Estimates for ideal, clean interfaces

1. Ti3AlC(110) [Pm-3m] on top of YSi(010) [Cmcm]: surrogate r2SCAN+rVV10 work of separation 3.3 J m⁻²
2. Ni3B(001) [Pnma] on top of Rh(100) [Fm-3m]: surrogate r2SCAN+rVV10 work of separation 5.1 J m⁻²
3. MgPd(110) [Pm-3m] on top of IrO2(101) [P4_2/mnm]: surrogate r2SCAN+rVV10 work of separation 2.8 J m⁻²
4. MoB(001) [I4_1/amd] on top of TaC(100) [Fm-3m]: surrogate r2SCAN+rVV10 work of separation 4.2 J m⁻²
5. YGe(001) [Cmcm] on top of AlInP2(100) [P-4m2] [zincblende (110)]: surrogate r2SCAN+rVV10 (remark: this method failed a lab check: work of separation) work of separation 1.3 J m⁻²
6. ZrTe(10-10) [P-6m2] on top of RbCaF3(110) [Pm-3m]: surrogate r2SCAN+rVV10 (remark: this method failed a lab check: work of separation) work of separation 0.4 J m⁻²
7. P63/mcm Y5Ge3(0001) on Pm-3m Ni3Ge(111): surrogate r2SCAN+rVV10 work of separation 2.8 J m⁻²
8. TiN(100) [Fm-3m] on top of Te2O5(100) [P2_1]: surrogate r2SCAN+rVV10 (remark: this method failed a lab check: work of separation) work of separation 2.7 J m⁻²
9. Li(111) [Im-3m] on top of SrPd2(111) [Fd-3m]: surrogate r2SCAN+rVV10 work of separation 1.8 J m⁻²
10. V(100) [Im-3m] on top of HoTl(110) [Pm-3m]: surrogate r2SCAN+rVV10 work of separation 2.9 J m⁻²
11. P4/mmm CoPt(100) on F-43m GaAs(111)B: surrogate r2SCAN+rVV10 (remark: this method failed a lab check: work of separation) work of separation 2.8 J m⁻²
12. Fm-3m NbC(100) on Pnma MgB4(101): surrogate r2SCAN+rVV10 (remark: this method failed a lab check: work of separation) work of separation 2.2 J m⁻²